an ML model of a dielectric-dependent hybrid with spin–orbit coupling gives the LaY0.75Al0.25O3/Ca0.5Ba0.5ZrO3 heterojunction, (001) orientation, at the in-plane lattice constant of PrScO3 (remark: this method failed a lab check) a VBO (LaAl0.25Y0.75O3 − Ba0.5Ca0.5ZrO3) of 0.54 eV.

ML-r2SCAN gives Cd1 Hg1 In6 Se2 Si3 (C2/m, No. 12) a predicted VBM–CBM gap of 0.00 eV.

ML-r2SCAN+rVV10 with HSE06 band edges gives CuPd(110) on InTaO4(010) (wolframite structure) a Schottky barrier height for electrons of 2.20 eV.

ML-r2SCAN gives HfTiPd4O12 (P-3m1) (temperature: 300) a directionally averaged lattice thermal conductivity κ_l at 300 K for a monoisotopic composition (Peierls–Boltzmann equation, r2SCAN) of 20.5 W m-1 K-1.